# Learned estimates of DFT results for known or invented materials

## ZrNi₃/InAs(100) Schottky contact
ML-r2SCAN with HSE06 band edges results
remark: this method failed a lab check
Schottky barrier Φn: -0.43 eV

## VNi₂Ga/Si(110) Schottky contact, with Hf segregation
ML-r2SCAN with HSE06 band edges results
remark: this method failed a lab check
Schottky barrier Φn: 0.35 eV

## V5Si3 on CdZnTe2(001)
ML-r2SCAN with HSE06 band edges results
remark: this method failed a lab check
Schottky barrier Φn: 0.78 eV

## Pd₃Sn/α-Ga₂O₃(112̄0) Schottky contact
ML-r2SCAN with HSE06 band edges results
remark: this method failed a lab check
Schottky barrier Φn: 1.08 eV

## LaSe on AlN(000-1)
ML-r2SCAN with HSE06 band edges results
remark: this method failed a lab check
Schottky barrier Φn: 2.96 eV

## PdGe/AlGaN₂(0001) Schottky contact
ML-r2SCAN with HSE06 band edges results
remark: this method failed a lab check
Schottky barrier Φn: 1.96 eV

## NbTe2 on BeTe(001)
ML-r2SCAN with HSE06 band edges results
remark: this method failed a lab check
Schottky barrier Φn: 2.13 eV

## TiSe/InGaAs₂(001) Schottky contact
ML-r2SCAN with HSE06 band edges results
remark: this method failed a lab check
Schottky barrier Φn: 0.03 eV

## AuPb₂/BAs(001) Schottky contact
ML-r2SCAN with HSE06 band edges results
remark: this method failed a lab check
Schottky barrier Φn: 1.41 eV

## PtIn₂/3C-SiC(100) Schottky contact
ML-r2SCAN with HSE06 band edges results
remark: this method failed a lab check
Schottky barrier Φn: 0.77 eV

## PtGa₂/Si(100) Schottky contact
ML-r2SCAN with HSE06 band edges results
remark: this method failed a lab check
Schottky barrier Φn: 0.72 eV

## PdSn4 on In2AsP(001)
ML-r2SCAN with HSE06 band edges results
remark: this method failed a lab check
Schottky barrier Φn: -0.01 eV